Estimates, from a fitted model

For each compound: ML-estimated elastic constant C11 [GPa]; ML-estimated Debye temperature Θ_D [kelvin]; ML-estimated melting point [K]; ML-estimated formation enthalpy [eV/atom]
YBe2B2C = 395 830 2100 -0.51
Mo3Sb3.16Te3.84 = 145 250 1400 -0.23
NbTiV0.85Pt0.15 intermetallic (Im-3m, cubic) = 207 320 1800 -0.14
NbMnMo intermetallic = 334 390 2000 -0.10
Rb3NaCr2O8 (rubidium sodium chromium oxide) = 56 270 1100 -2.07
Y2Si2S7 = 83 320 1400 -1.55
Fe1.99Ni5.01 = 245 460 1700 -0.10
Co2ScGa = 246 490 1600 -0.47
B2SiPt5 (I4/mcm, tetragonal) = 304 240 1400 -0.39
ScSbO4 = 324 610 2100 -2.65
Dy0.08Eu0.92O0.96 (dysprosium europium oxide) = 187 340 2300 -3.18
CeAl6 intermetallic = 147 410 1500 -0.31
TaB12 (tantalum boride) = 470 860 2300 -0.16
Ag0.46Te0.54 (silver telluride) (Pm-3m, cubic) = 57 140 790 -0.07
LaSb12Mo4 = 167 270 1500 -0.24
CCu = 136 400 1200 0.48